NaK<sub>5</sub>I<sub>6</sub> (#12) | ML-r²SCAN+rVV10 shifted to the HSE06 gap | birefringence at 589 nm: 0.0010
ordered SrZn<sub>1.5</sub>Hg<sub>1.5</sub>S<sub>4</sub> (#12) | ML-r²SCAN shifted to the HSE06 gap | birefringence at 589 nm: 0.18
LaY<sub>3</sub>Ga<sub>4</sub>O<sub>12</sub> (#6) | ML-r²SCAN shifted to the HSE06 gap | birefringence at 589 nm: 0.03
ThAgP<sub>2</sub>Se<sub>6</sub> (#163) | ML-r²SCAN+rVV10 shifted to the HSE06 gap | birefringence at 589 nm: 0.4
GeTcO<sub>4</sub> (#109) | ML-r²SCAN shifted to the HSE06 gap | birefringence at 589 nm: 0.18
BaHo<sub>4</sub>Ti<sub>5</sub>O<sub>17</sub> (#11) | ML-r²SCAN shifted to the HSE06 gap | birefringence at 589 nm: 0.06
Cs<sub>8</sub>Tl<sub>2</sub>O<sub>7</sub> (#14) | ML-r²SCAN+rVV10 shifted to the HSE06 gap | birefringence at 589 nm: 0.04
Ge<sub>2</sub>W<sub>4</sub>S<sub>3</sub>O<sub>9</sub> (#12) | ML-r²SCAN+U shifted to the HSE06 gap | birefringence at 589 nm: 0.6
BaLiSeF (#129) | ML-r²SCAN shifted to the HSE06 gap | birefringence at 589 nm: 0.05
C<sub>12</sub>H<sub>22</sub>Co<sub>5</sub>O<sub>14</sub> (#2) | ML-r²SCAN+rVV10 shifted to the HSE06 gap | birefringence at 589 nm: 0.07
B<sub>6</sub>Te<sub>18</sub>SeS<sub>2</sub> (#44) | ML-r²SCAN shifted to the HSE06 gap with spin–orbit coupling | birefringence at 589 nm: 1.0
Tl<sub>2</sub>Si<sub>2</sub>S<sub>5</sub> (#15) | ML-r²SCAN+rVV10 shifted to the HSE06 gap | birefringence at 589 nm: 0.11
RbTaSBr<sub>4</sub> (#127) | ML-r²SCAN+rVV10 shifted to the HSE06 gap | birefringence at 589 nm: 0.18
ordered Rb<sub>0.5</sub>Na<sub>0.5</sub>MgP (#99) | ML-r²SCAN+rVV10 shifted to the HSE06 gap | birefringence at 589 nm: 0.07
Ca2V2O7 (C2/m) | ML-r²SCAN shifted to the HSE06 gap | birefringence at 589 nm: 0.09
Cs<sub>4</sub>CdNiSn<sub>2</sub> (#12) | ML-r²SCAN shifted to the HSE06 gap | birefringence at 589 nm: 1.2
Ge<sub>14</sub>H<sub>15</sub>N<sub>5</sub>O<sub>4</sub> (#2) | ML-r²SCAN+rVV10 shifted to the HSE06 gap | birefringence at 589 nm: 0.14
Rb4AgI5 (I4/mmm) | ML-r²SCAN+rVV10 shifted to the HSE06 gap | birefringence at 589 nm: 0.017
Ba4Sb10Pb7S21O10 (R3) | ML-r²SCAN shifted to the HSE06 gap | birefringence at 589 nm: 0.15
C3H12N12O2 (P-1) | ML-r²SCAN shifted to the HSE06 gap | birefringence at 589 nm: 0.3
C<sub>6</sub>H<sub>4</sub>BO<sub>2</sub>Cl (#15) | ML-r²SCAN+rVV10 shifted to the HSE06 gap | birefringence at 589 nm: 0.4
Sr<sub>5</sub>GeBr<sub>4</sub>Cl<sub>8</sub> (#60) | ML-r²SCAN+rVV10 shifted to the HSE06 gap | birefringence at 589 nm: 0.03
SiSeF₈ (P4̄2₁m) | ML-r²SCAN shifted to the HSE06 gap | birefringence at 589 nm: 0.04
Cs<sub>2</sub>AgUSe<sub>4</sub> (#10) | ML-r²SCAN+rVV10 shifted to the HSE06 gap | birefringence at 589 nm: 0.7
CdFeMn<sub>3</sub>O<sub>8</sub> (#12) | ML-r²SCAN+U shifted to the HSE06 gap | birefringence at 589 nm: 0.3
BaCuTaF4 (P21/m) | ML-r²SCAN+rVV10 shifted to the HSE06 gap | birefringence at 589 nm: 1.1
Ag2HfF6 (P42) | ML-r²SCAN shifted to the HSE06 gap | birefringence at 589 nm: 0.009
Na2MgO(P2O7) (Cm) | ML-r²SCAN+U shifted to the HSE06 gap | birefringence at 589 nm: 0.04
Dy<sub>5</sub>Nb<sub>2</sub>O<sub>12</sub> (#12) | ML-r²SCAN shifted to the HSE06 gap | birefringence at 589 nm: 0.6
K<sub>2</sub>NiInCl<sub>7</sub> (#74) | ML-r²SCAN+U shifted to the HSE06 gap | birefringence at 589 nm: 0.023
TiSi39C40 (Cm) | ML-r²SCAN shifted to the HSE06 gap with spin–orbit coupling | birefringence at 589 nm: 0.013
YSbO<sub>4</sub> (#88) | ML-r²SCAN shifted to the HSE06 gap | birefringence at 589 nm: 0.04